Learned estimates of DFT results for real and hypothetical materials

Fe2 S7 Sc12 Se1 (Pmc21), (011) slab; ML-r2SCAN+rVV10; work function Φ: 3.2 eV
F8 Mg1 S2 Si1 Zn3 (Pm); ML-HSE06; electronic dielectric constant: 2.7
In0.6875Al0.0625Ga0.25As/Al0.75Ga0.25As0.5Sb0.5 interface on a (110) InP substrate; ML-HSE06+SOC (remark: this method failed a lab check); conduction-band edge of Al0.75Ga0.25As0.5Sb0.5 above that of In0.6875Al0.0625Ga0.25As: 0.9 eV
P4/nmm WO3(001) on Fd-3m Ge(110), fit 2; ML-r2SCAN+rVV10 (remark: this method failed a lab check); work of separation W_sep: 0.8 J/m²
trigonal BaMg2As2 (0001) deposited on cubic AlP (111)A; ML-r2SCAN+rVV10 with HSE06 band edges; valence-band edge of BaMg2As2 above that of AlP: 0.3 eV
MoSi3/a-HfO2 gate stack; ML-r2SCAN (remark: a learned potential made the glass; this method failed a lab check); effective metal work function: 3.9 eV
P-4m2 HgCdTe2(112) [zincblende (110)] on P6222 NbSi2(0001), fit 4; ML-r2SCAN+rVV10 (remark: this method failed a lab check); work of separation W_sep: 1.3 J/m²
PuBr3-type DyCl3 (001) deposited on tetragonal CuGaSe2 (101); ML-r2SCAN+rVV10 with HSE06 band edges (remark: 4f levels left out); valence-band edge of DyCl3 above that of CuGaSe2: -3.1 eV